Estimates for ideal, clean interfaces

With surrogate r²SCAN+rVV10, we obtain for the tetragonal Ti$_4$O$_5$(101)/tetragonal RuO$_2$(110) interface a work of separation of 5 J/m².

With surrogate r²SCAN+rVV10, we obtain for the cubic MgAg(100)/orthorhombic Cu$_2$CdSiSe$_4$(010) interface (remark: this method failed a lab check: work of separation) a work of separation of 0.9 J/m².

With surrogate r²SCAN+rVV10, we obtain for the orthorhombic IrGe(011)/cubic La(110) interface a work of separation of 3.5 J/m².

Calculations on the tetragonal BaNb$_7$O$_9$(001)/cubic NiAl(111) interface with surrogate r²SCAN+rVV10 yield a work of separation of 1.5 J/m².

Calculations on the cubic HoHg(110)/cubic Li$_3$Sb(110) interface with surrogate r²SCAN+rVV10 (remark: this method failed a lab check: work of separation) yield a work of separation of 1.3 J/m².

With surrogate r²SCAN+rVV10, we obtain for Pnma SrZrO3(010) on Fm-3m LaP(100) a work of separation of 1.9 J/m².

With surrogate r²SCAN+rVV10, we obtain for the cubic NdPt$_2$(110)/cubic Li(110) interface a work of separation of 2.4 J/m².

Calculations on the tetragonal CuAu(001)/hexagonal V$_2$AlC(0001) interface with surrogate r²SCAN+rVV10 yield a work of separation of 4.1 J/m².

Calculations on the TiSi$_2$(001) [Cmcm]/tetragonal Ag$_4$SiO$_4$(111) interface with surrogate r²SCAN+rVV10 (remark: this method failed a lab check: work of separation) yield a work of separation of 2.3 J/m².

With surrogate r²SCAN+rVV10, we obtain for the orthorhombic NbB(010)/hexagonal PrBr$_3$(11-20) interface (remark: this method failed a lab check: work of separation) a work of separation of 0.9 J/m².

With surrogate r²SCAN+rVV10, we obtain for the hexagonal Tc(0001)/tetragonal Sr$_2$TiO$_4$(001) interface (remark: this method failed a lab check: work of separation) a work of separation of 1.2 J/m².

With surrogate r²SCAN+rVV10, we obtain for Co(0001) on MgB2(10−11) (aluminium diboride structure) (remark: this method has passed no lab check, and failed one on pairs that react) a work of separation of 4 J/m².

With surrogate r²SCAN+rVV10, we obtain for the hexagonal Sc$_2$O$_2$S(0001)/rhombohedral CdCN$_2$(01-12) interface a work of separation of 0.6 J/m².

With surrogate r²SCAN+rVV10, we obtain for the trigonal Ni$_2$In$_3$(10-10)/tetragonal BaTe$_3$(100) interface (remark: this method failed a lab check: work of separation) a work of separation of 1.4 J/m².

Calculations on the cubic LaPt$_2$(110)/hexagonal MoS$_2$(0001) interface with surrogate r²SCAN+rVV10 (remark: this method failed a lab check: work of separation) yield a work of separation of 1.1 J/m².

With surrogate r²SCAN+rVV10, we obtain for the tetragonal W$_5$Si$_3$(110)/W(110) [Pm-3n] interface a work of separation of 5.6 J/m².

Calculations on the cubic YAg(110)/cubic Co(110) interface with surrogate r²SCAN+rVV10 yield a work of separation of 3.6 J/m².

Calculations on the orthorhombic W$_2$C(101)/monoclinic CuNbO$_3$(110) interface with surrogate r²SCAN+rVV10 (remark: this method failed a lab check: work of separation) yield a work of separation of 2.7 J/m².

Calculations on the hexagonal Os(0001)/cubic LuMg(111) interface with surrogate r²SCAN+rVV10 yield a work of separation of 3.8 J/m².

Calculations on the tetragonal Nb$_3$Si$_2$(100)/hexagonal SrPd$_5$(10-10) interface with surrogate r²SCAN+rVV10 yield a work of separation of 4.5 J/m².

Calculations on P-421m BaTe3(100) on Fm-3m Mg2Ge(111) with surrogate r²SCAN+rVV10 yield a work of separation of 1 J/m².

Calculations on Fd-3m ZrW2(110) on Fm-3m Cu(110) with surrogate r²SCAN+rVV10 yield a work of separation of 4.3 J/m².

Calculations on the tetragonal V$_3$S(101)/monoclinic Y$_2$Si$_2$O$_7$(010) interface with surrogate r²SCAN+rVV10 (remark: this method failed a lab check: work of separation) yield a work of separation of 1.9 J/m².

With surrogate r²SCAN+rVV10, we obtain for the tetragonal Nb$_3$B$_2$(100)/cubic PmPo(100) interface a work of separation of 2.4 J/m².